Surrogate-model predictions

formula	space group	case	functional	result
hexagonal GaN	-	B-on-Ga substitution as a nearest neighbour of substitutional B on the Ga site	ML-predicted HSE06	equilibrium binding energy at the conduction band's bottom -0.05 eV
bixbyite In2O3	-	Ti on In's site next to interstitial Co	ML-estimated HSE06	binding energy (positive if they attract) (Ti_In(+1) + Co_i(+3) → Ti_In–Co_i(+4)) -0.73 eV
β-Ga2O3	C2/m	H at an interstitial site with Cd on the Ga sublattice as its nearest neighbour	surrogate HSE06	binding energy (positive if they attract) (Fermi level at mid-gap) 0.69 eV
4H-SiC	-	In_Si-P_Si pair	ML-HSE06	defect-pair binding energy for In_Si(0) + P_Si(+1) → In_Si–P_Si(+1) 0.16 eV
monoclinic HfO2	P21/c	interstitial F beside an As atom occupying an O site	surrogate HSE06	binding energy for E_F pinned at the host's own trapped hole's level 1.19 eV
θ-Al2O3	-	single F atom replacing O and interstitial Co on neighbouring sites	ML-HSE06	binding energy associated with F_O(-1) + Co_i(-1) → F_O–Co_i(-2) 0.98 eV
Hf0.5Zr0.5O2 in hafnia's polar orthorhombic form, with Hf and Zr in alternate (001) planes	-	1NN complex of the O vacancy with Na substituting for Hf	surrogate HSE06	binding energy (positive if they attract) (between neutral defects) 6.55 eV
sphalerite-type CdTe	-	one Ni atom in an interstitial position directly beside a single In atom replacing Cd	estimated HSE06	binding energy when E_F lies at mid-gap 0.1 eV
cubic Sc2O3	Ia-3	nearest-neighbor pair of a Li_i interstitial and silicon on the oxygen site	estimated HSE06	binding energy (positive if they attract) (Fermi level at the conduction band's bottom) 0.63 eV
anatase (TiO2)	-	extra, interstitial Cr atom beside a La_Ti substitution	estimated HSE06	pair binding energy for a Fermi level at the conduction band's bottom 0.24 eV
monoclinic ZrO2	-	Ta substituting for Zr beside Lu at a Zr site	surrogate HSE06	binding energy (Fermi level at the host's own trapped hole's level) -0.03 eV
rutile GeO2	P42/mnm	first-neighbour pair formed by one Sc atom in place of a host Ge atom and a single Li interstitial	surrogate HSE06	association energy for Sc_Ge(-1) + Li_i(+1) → Sc_Ge–Li_i(0) 0.57 eV
B4 ZnO	-	Ge on Zn's site next to a vacancy of O	surrogate HSE06	complex binding energy for total charge +2 0.43 eV
zinc-blende InP	F-43m	C at a site normally held by P paired with W on the In sublattice at nearest-neighbour distance	surrogate HSE06	complex binding energy with E_F at the conduction band's bottom 0.47 eV
MgO	Fm-3m	Ga-on-Mg substitution and Ni occupying one Mg site on neighbouring sites	ML-HSE06	Fermi-level-dependent binding energy at mid-gap 0.05 eV
cubic BN	-	Hf occupying one B site in the first coordination shell of the As-on-N substitution	surrogate HSE06	binding energy of the neutral pair 0.18 eV
silicon	-	Au_Si-Pd_Si pair	ML-predicted HSE06	pair binding energy at total charge -1 1.59 eV
alpha-BeO	-	first-neighbour pair formed by Ti occupying one Be site and the Fe_i defect	estimated HSE06	pair binding energy (Ti_Be(+2) + Fe_i(+1) → Ti_Be–Fe_i(+3)) -1.38 eV
In0.5Ga0.5As, with In and Ga in alternate (001) planes (the real alloy is mostly random)	-	Ge-on-In substitution and S at a site normally held by As side by side	ML-predicted HSE06	defect-pair binding energy for Ge_In(+1) + S_As(+1) + 2 e⁻ → Ge_In–S_As(0) -0.25 eV
SiGe, ordered as zinc blende (the real alloy is random)	-	arsenic in place of one silicon atom paired with a carbon atom at an interstitial site	ML-predicted HSE06	binding energy of the -1 complex 0.97 eV
zinc-blende GaSb	-	complex of Al on the Ga site and an extra, interstitial Li atom	ML-predicted HSE06	binding energy (positive if they attract) (Fermi level at the conduction band's bottom) -0.02 eV
wurtzite AlN	-	nearest-neighbour pair of Fe at a site normally held by Al and Be on the Al sublattice	surrogate HSE06	charge-neutral pair binding energy 0.29 eV
β-Si3N4	P63/m	nearest-neighbor pair of Zn substituting for Si and P on the Si site	ML-estimated HSE06	Fermi-level-dependent binding energy at mid-gap 1.48 eV
monoclinic ZnGaInO4	P2/m	aluminum substituting for zinc neighboring a vanadium interstitial defect, ordered arrangement of the alloy atoms	surrogate HSE	pair binding energy (> 0 is attractive) for p-type limit, EF = Ev -1.17 eV